Predictions of a model fitted to DFT for possibly hypothetical materials:

InAlAs (37.5% In)/In0.625Al0.25Ga0.125As heterostructure, pseudomorphic on GaAs(001) by ML-HSE06+SOC (remark: this method failed a lab check) -> hole barrier from the first layer into the second -0.3 eV
MnNiSb2Ir (space group R3m) by ML-r2SCAN -> plasma frequency 4.5 eV